Machine-learning estimates, not calculations

Within ML-r2SCAN+rVV10, the cubic C(110)/cubic NaBr(110) interface is found to have a separation work of 0.4 J/m².